Machine-learning estimates, not calculations

Q: What does estimated r2SCAN give for interstitial Ta diffusion in LaAlO3 [R-3c] (rhombohedral, charge +3)?
A: The migration barrier is 2.06 eV.

Q: What does ML-HSE06 give for I migration by the vacancy mechanism in La2O3 [P-3m1] (hexagonal, on O's site, paired with a vacancy of O, charge +3)?
A: The migration barrier is 1.99 eV.